Estimated by a model fitted to DFT

{"formula": "Cs2O(0001)/PbS(111) interface", "xc": "ML-estimated r2SCAN+rVV10", "work per unit area to separate the interface into two free surfaces [J m-2]": 0.4}
{"formula": "CuAlS2(101)/K2PtS2(011) interface", "xc": "ML-estimated r2SCAN+rVV10", "work per unit area to separate the interface into two free surfaces [J m-2]": 0.6}